# Learned estimates of DFT results for materials that may not exist (not first-principles results)

We ran ML-r2SCAN+rVV10 on Pt3Sn(111)/1L-BiOCl and found that its work of separation without relaxation is 0.34 J m⁻².
We ran ML-r2SCAN+rVV10 on Ag(100)/1L-WSSe (Se side down) and found that its work of separation without relaxation is 0.66 J m⁻².
When VSe2/1L-GaS is calculated with ML-r2SCAN+rVV10, the work of separation without relaxation is 0.26 J m⁻².
We ran ML-r2SCAN+rVV10 on HfTe2/1L-WSSe (Se side down) and found that its work of separation without relaxation is 0.27 J m⁻².
We ran ML-r2SCAN+rVV10 on monolayer MoTe2 on CoSi2(111) and found that its work of separation without relaxation is 0.42 J m⁻².
When Zn(0001)/1L-WSi2N4 is calculated with ML-r2SCAN+rVV10, the work of separation without relaxation is 0.38 J m⁻².
When monolayer GeS on NbSe2 is calculated with ML-r2SCAN+rVV10, the work of separation without relaxation is 0.34 J m⁻².
When W(110)/1L-PdSe2 is calculated with ML-r2SCAN+rVV10, the work of separation without relaxation is 4.88 J m⁻².
We ran ML-r2SCAN+rVV10 on Mg(10-10)/1L-HfSe2 and found that its work of separation without relaxation is 0.64 J m⁻².
When PtTe/1L-ZrS3 is calculated with ML-r2SCAN+rVV10, the work of separation without relaxation is 0.30 J m⁻².
We ran ML-r2SCAN+rVV10 on CoSi2(111)/1L-h-BN and found that its work of separation without relaxation is 0.29 J m⁻².
We ran ML-r2SCAN+rVV10 on Ag(110)/1L-WSi2N4 and found that its work of separation without relaxation is 0.43 J m⁻².
When monolayer PdS2 on Pt(111) is calculated with ML-r2SCAN+rVV10, the work of separation without relaxation is 1.49 J m⁻².
When monolayer BiOI on RuAl(110) is calculated with ML-r2SCAN+rVV10, the work of separation without relaxation is 0.70 J m⁻².
We ran ML-r2SCAN+rVV10 on NbSe2/1L-MoSe2 and found that its work of separation without relaxation is 0.32 J m⁻².
We ran ML-r2SCAN+rVV10 on monolayer Bi2Te3 on Mo(111) and found that its work of separation without relaxation is 2.90 J m⁻².
When TiN(100)/1L-α-In2Se3 (octahedral In down) is calculated with ML-r2SCAN+rVV10, the work of separation without relaxation is 1.04 J m⁻².
We ran ML-r2SCAN+rVV10 on TaSe2/1L-ZrSe2 and found that its work of separation without relaxation is 0.26 J m⁻².
When Sn(100)/1L-BiOBr is calculated with ML-r2SCAN+rVV10, the work of separation without relaxation is 0.28 J m⁻².
We ran ML-r2SCAN+rVV10 on HfN(100)/1L-BiOCl and found that its work of separation without relaxation is 1.18 J m⁻².
We ran ML-r2SCAN+rVV10 on Pt(111)/1L-WSe2 and found that its work of separation without relaxation is 0.94 J m⁻².
We ran ML-r2SCAN+rVV10 on monolayer BiOCl on RhTe2 and found that its work of separation without relaxation is 0.23 J m⁻².
We ran ML-r2SCAN+rVV10 on monolayer arsenene on NbN(100) and found that its work of separation without relaxation is 1.36 J m⁻².
When Cd(10-10)/1L-BiOI is calculated with ML-r2SCAN+rVV10, the work of separation without relaxation is 0.30 J m⁻².